Predictions of a model fitted to DFT (not first-principles results):

[ML-r2SCAN+rVV10 with HSE06 band edges] cubic strontium telluride [Fm3̄m], Sc(Sr), in the growth that favours it most (remark: further charges may be stable): formation energy with Fermi level in mid gap = -0.01 eV
[ML-r2SCAN with HSE06 band edges] hexagonal Ba₃Tb₄Zr₃Si₉O₃₃ [P6̄c2], V(Ba), in the growth that favours it most (remark: further charges may be stable): formation energy with Fermi level in mid gap = 0.89 eV
[ML-r2SCAN with HSE06 band edges] palmierite-type Sr₃(VO₄)₂, Na(Sr), in the growth that favours it most (remark: further charges may be stable): formation energy with Fermi level in mid gap = 0.00 eV
[ML-r2SCAN with HSE06 band edges] orthorhombic Nb₂PS₁₀ [P2₁2₁2], Mg(P), in the growth that favours it most (remark: further charges may be stable): formation energy with Fermi level in mid gap = 1.66 eV
[ML-r2SCAN+rVV10 with HSE06 band edges] rhombohedral ordered Cd₀.₅Zn₀.₅Se [R3m], Cd(Zn), in the growth that favours it most (remark: further charges may be stable): formation energy with Fermi level in mid gap = -0.05 eV
[ML-r2SCAN+rVV10 with HSE06 band edges] tetragonal AgMg₂InTe₄ [I4̄2m], Hᵢ, in the growth that favours it most (remark: further charges may be stable): formation energy with Fermi level in mid gap = 1.87 eV
[ML-r2SCAN with HSE06 band edges] Li6SeS5 [C2/m], F on S's site, in the growth that favours it most (remark: further charges may be stable): formation energy with Fermi level in mid gap = 1.16 eV
[ML-r2SCAN with HSE06 band edges] KNaLaNbO5 [P4/nmm], Zr on La's site, in the growth that favours it most (remark: further charges may be stable): formation energy with Fermi level in mid gap = 0.17 eV